Estimated by a model fitted to DFT

Calculations on cubic YMg(100)/cubic iridium(110) with surrogate r²SCAN+rVV10 yield a work of separation of 5.22 J/m2.

Calculations on fcc aluminum(100)/pyrite-type ruthenium diselenide (100) with surrogate r²SCAN+rVV10 (remark: this method failed a lab check: work of separation) yield a work of separation of 1.47 J/m2.

With surrogate r²SCAN+rVV10, we obtain for cubic silicon(100)/cubic cadmium fluoride (111) a work of separation of 1.34 J/m2.

Calculations on nickel(001) on top of rhenium diboride-structured rhenium diboride (10−10) with surrogate r²SCAN+rVV10 (remark: this method has passed no lab check, and failed one on pairs that react) yield a work of separation of 5.19 J/m2.

With surrogate r²SCAN+rVV10, we obtain for hexagonal Pt2Si3(10-10)/Td-TaIrTe4(001) a work of separation of 0.65 J/m2.

With surrogate r²SCAN+rVV10, we obtain for cubic FeNi3(111)/rhombohedral KNdTe2(10-11) (remark: this method failed a lab check: work of separation) a work of separation of 1.12 J/m2.

Calculations on P63/mmc Co(0001) on Pm-3m Na3OCl(110) with surrogate r²SCAN+rVV10 (remark: this method failed a lab check: work of separation) yield a work of separation of 0.6 J/m2.

Calculations on platinum(001) on top of wolframite-structured magnesium tungstate (010) with surrogate r²SCAN+rVV10 (remark: this method failed a lab check: a work of adhesion's change between two substrates) yield a work of separation of 0.76 J/m2.

With surrogate r²SCAN+rVV10, we obtain for cubic LuMg(100)/hexagonal tungsten diboride (0001) a work of separation of 4.32 J/m2.

Calculations on cubic dysprosium dihydride (111)/fcc aluminum(111) with surrogate r²SCAN+rVV10 yield a work of separation of 1.52 J/m2.

Calculations on anti-ThCr2Si2-type Gd2BiO2(101)/hexagonal thulium(10-10) with surrogate r²SCAN+rVV10 yield a work of separation of 2.5 J/m2.

Calculations on lead(111) on top of Fe2P-structured palladium silicide (11−21) with surrogate r²SCAN+rVV10 (remark: this method has passed no lab check, and failed one on pairs that react) yield a work of separation of 1.57 J/m2.

Calculations on rutile ruthenium dioxide (110)/tetragonal bismuth oxyiodide (001) with surrogate r²SCAN+rVV10 (remark: this method failed a lab check: work of separation) yield a work of separation of 0.37 J/m2.

Calculations on MAX-phase Zr2InN(0001)/AlB2-type ytterbium disilicide (10-11) with surrogate r²SCAN+rVV10 yield a work of separation of 3.2 J/m2.

With surrogate r²SCAN+rVV10, we obtain for Fm-3m Co2FeAl(111) on Pm-3m PrB6(111) a work of separation of 3.07 J/m2.

Calculations on MoSi2-type TaNi2(001)/fcc platinum(110) with surrogate r²SCAN+rVV10 yield a work of separation of 4.99 J/m2.

Calculations on cubic strontium oxide (100)/TiSi2-type RuAl2(101) with surrogate r²SCAN+rVV10 yield a work of separation of 1.02 J/m2.

With surrogate r²SCAN+rVV10, we obtain for bcc molybdenum(111)/rhombohedral RbTmS2(10-11) (remark: this method failed a lab check: work of separation) a work of separation of 1.35 J/m2.

Calculations on orthorhombic Pd7Se4(110)/orthorhombic iridium monosilicide (101) with surrogate r²SCAN+rVV10 yield a work of separation of 2.56 J/m2.

With surrogate r²SCAN+rVV10, we obtain for P63/mmc Os(10-11) on Pbcn Mo2C(010) a work of separation of 5.46 J/m2.

Calculations on cubic HfW2(100)/hexagonal Ta2GaC(0001) with surrogate r²SCAN+rVV10 yield a work of separation of 5.08 J/m2.

With surrogate r²SCAN+rVV10, we obtain for cubic lead telluride (100)/cubic MgSe2(100) a work of separation of 0.66 J/m2.

With surrogate r²SCAN+rVV10, we obtain for P21/c Pt5Se4(001) on F-43m ScPtSb(110) (remark: this method failed a lab check: work of separation) a work of separation of 1.8 J/m2.

Calculations on cadmium(0001) on top of C40-structured tantalum disilicide (10−11) with surrogate r²SCAN+rVV10 (remark: this method has passed no lab check, and failed one on pairs that react) yield a work of separation of 1.58 J/m2.